Properties predicted by machine learning for possibly hypothetical materials.

Ni$_{3}$Te$_{2}$Pb$_{3}$O$_{13}$ (space group P6$_{3}$22); ML-r²SCAN; electron effective mass m*: 0.87 m0
(101)-oriented Ni$_{2}$MnAl surface (space group I4/mmm); ML-r²SCAN; work function: 4.02 eV
CuGaSi2N4 (space group P3c1), (0001) surface, from the bulk band edges; ML-r²SCAN; E$_{vac}$ − E$_{VBM}$: 4.40 eV
a-BO$_{0.6}$N$_{0.6}$/4H-SiC insulator-semiconductor interface; ML-r2SCAN with hybrid band edges (remark: a learned potential made the glass; this method failed a lab check); electron injection barrier: 3.07 eV
Sr on ZnO(10-10); ML-r²SCAN; interfacial energy σ: -4.59 J m⁻²
TaRuSn (space group P21); ML-r²SCAN (remark: without LO-TO splitting); highest phonon wavenumber at q = 0 (without LO–TO splitting): 249 cm-1
Ca$_{3}$(GaO$_{3}$)As (space group P6$_{3}$/mmc), O vacancy defect ($\mathrm{Vac_{O}}$); ML-r2SCAN with HSE06 band edges (remark: further charges may be stable); (+/0) thermodynamic transition level above the valence band edge: 0.63 eV
RbRuS2 (space group C2/m); ML-r2SCAN+rVV10; hole eff. mass: 1.74 m0